Formula; Functional; Remark; Electron barrier [eV]
Gd3Si5 on 3C-SiC(110); ML-r2SCAN with HSE06 band edges; "this method failed a lab check; 4f levels left out"; 0.53
H-terminated diamond(001)/trimolybdenum silicide interface; ML-r2SCAN with HSE06 band edges; this method failed a lab check; 4.89
F-terminated diamond(110)/NbIr3 interface; ML-r2SCAN with HSE06 band edges; this method failed a lab check; 1.11
silicon(110)/Ti3Au interface, with Se segregation; ML-r2SCAN with HSE06 band edges; this method failed a lab check; 0.32
InGaP2(110)/Sc3In interface; ML-r2SCAN with HSE06 band edges; this method failed a lab check; 0.69
silicon(110)/osmium dioxide interface, with Cl segregation; ML-r2SCAN with HSE06 band edges; this method failed a lab check; 0.33
gallium nitride (000-1)/copper monotelluride interface; ML-r2SCAN with HSE06 band edges; this method failed a lab check; 1.98
zinc oxide (10-10)/trinickel boride interface; ML-r2SCAN with HSE06 band edges; this method failed a lab check; -0.01